Estimates for ideal, clean interfaces

## Fm-3m TiC(100) on Pm-3m Ti3AlN(100)
ML-r2SCAN+rVV10 results
work of separation: 2.8 J/m²

## I4/mcm Hf2Si(001) on P6/mmm LaZn5(0001)
ML-r2SCAN+rVV10 results
work of separation: 3.4 J/m²

## tetragonal PrOI(001) deposited on hexagonal SrIn2P2(0001)
ML-r2SCAN+rVV10 results
work of separation: 0.3 J/m²

## cubic YPt2(100) deposited on cubic RbGeI3(100)
ML-r2SCAN+rVV10 results
remark: this method failed a lab check: work of separation
work of separation: 1.7 J/m²

## tetragonal VNi3(001) deposited on orthorhombic FeP2(101)
ML-r2SCAN+rVV10 results
remark: this method failed a lab check: work of separation
work of separation: 4.8 J/m²

## C2/m TaTe2(20-1) on P63/mmc Ti2AlC(0001)
ML-r2SCAN+rVV10 results
work of separation: 2.3 J/m²

## tetragonal BaCu2O2(001) deposited on tetragonal Ba2ZrS4(001)
ML-r2SCAN+rVV10 results
work of separation: 1.1 J/m²

## Fd-3m LaPt2(110) on P63mc GaN(11-20)
ML-r2SCAN+rVV10 results
remark: this method failed a lab check: work of separation
work of separation: 2.1 J/m²

## Pm-3m VIr3(100) on Fm-3m LaMg3(110)
ML-r2SCAN+rVV10 results
work of separation: 3.9 J/m²

## tetragonal Sr4As2O(101) deposited on rhombohedral MgTiO3(0001)
ML-r2SCAN+rVV10 results
work of separation: 1.5 J/m²

## tetragonal Na2HgO2(110) deposited on cubic K2PdCl6(100)
ML-r2SCAN+rVV10 results
work of separation: 0.2 J/m²

## P-62m Pd2Si(0001) on P4/mmm MnPt(101)
ML-r2SCAN+rVV10 results
work of separation: 3.1 J/m²